Estimated by a model fitted to DFT

crystal  theory  remark  interfacial work of separation [J/m²]
Rh(100)/LiPd(101̄0) stack  ML-predicted r²SCAN+rVV10  -  3.9
NbIr(110)/FeRh(110) stack  ML-predicted r²SCAN+rVV10  -  4.7
YGe₃(010)/CuRhO₂(011̄2) stack  ML-predicted r²SCAN+rVV10  this method failed a lab check: work of separation  3.3
MoSi₂(101) with a Sr(001) overlayer  ML-predicted r²SCAN+rVV10  this method has passed no lab check, and failed one on pairs that react  2.1
Zr(0001) on ZnAl2O4(001) (spinel structure)  ML-predicted r²SCAN+rVV10  this method failed a lab check: a work of adhesion's change between two substrates  2
V₃Sn(110)/HfH₂(101) stack  ML-predicted r²SCAN+rVV10  -  3.4
Ti₃B₄(001)/orthorhombic CsPbBr₃(010) stack  ML-predicted r²SCAN+rVV10  this method failed a lab check: work of separation  1.3
ZrGe₂(010)/MnO₂(100) stack  ML-predicted r²SCAN+rVV10  this method failed a lab check: work of separation  3
HgPo(100)/Cu₃Ge(001) stack  ML-predicted r²SCAN+rVV10  -  1.3
VIr₃(100)/LaRu₂(111) stack  ML-predicted r²SCAN+rVV10  -  3.6
BaNbO₃(100)/Na₂Te(110) stack  ML-predicted r²SCAN+rVV10  this method failed a lab check: work of separation  0.6
Pnma Pt3Ge2(101) on Pnma Cd2GeAs4(001)  ML-predicted r²SCAN+rVV10  this method failed a lab check: work of separation  1.2
Pt₂B(0001)/Ti₈C₅(0001) stack  ML-predicted r²SCAN+rVV10  -  6
Cmce Ga(001) on Pm-3m TiIr3(100)  ML-predicted r²SCAN+rVV10  -  4.4
Pt(100)/Ta₂B(101) stack  ML-predicted r²SCAN+rVV10  -  6.2
Nb₂Se₃(101̄)/AlSb(110) stack  ML-predicted r²SCAN+rVV10  this method failed a lab check: work of separation  0.3
Cr₅B₃(101)/Pd₇Se₂(001) stack  ML-predicted r²SCAN+rVV10  -  3.9
K₂Te(110)/Nd₂O₂Se(011̄1) stack  ML-predicted r²SCAN+rVV10  -  0.4
Fd-3m Si(100) on Cmc21 BaZnF4(110)  ML-predicted r²SCAN+rVV10  -  1.3
Cmcm YGe(111) on P4/mmm PdHg(110)  ML-predicted r²SCAN+rVV10  -  1.9
cubic GaN(110)/Ag₂SiS₃(001) stack  ML-predicted r²SCAN+rVV10  -  0.7
Ti₂GaC(0001)/YbIn(111) stack  ML-predicted r²SCAN+rVV10  -  3
cubic NbN(100)/NbTe₄(100) stack  ML-predicted r²SCAN+rVV10  -  1
Hf(101̄1)/ScSi(010) stack  ML-predicted r²SCAN+rVV10  -  2.6
AlAs(100)/SrMg₂Sb₂(0001) stack  ML-predicted r²SCAN+rVV10  -  1.1
Au(111)/Ca₂ZnN₂(110) stack  ML-predicted r²SCAN+rVV10  this method failed a lab check: work of separation  1.3
Y₂C(101̄4)/K₂S₃(110) stack  ML-predicted r²SCAN+rVV10  this method failed a lab check: work of separation  2.5
Fm-3m BaF2(110) on Pm-3m CsBr(110)  ML-predicted r²SCAN+rVV10  -  0.6
Pnma Ru2Si(100) on Fm-3m Rh(100)  ML-predicted r²SCAN+rVV10  -  4.7
YH₂(111)/Sr₂Ru₃O₁₀(100) stack  ML-predicted r²SCAN+rVV10  -  3.4
SnSe(010) (Cmcm)/SrO(100) stack  ML-predicted r²SCAN+rVV10  -  0.4
ZnSe(100)/SrMg₂Sb₂(0001) stack  ML-predicted r²SCAN+rVV10  -  0.8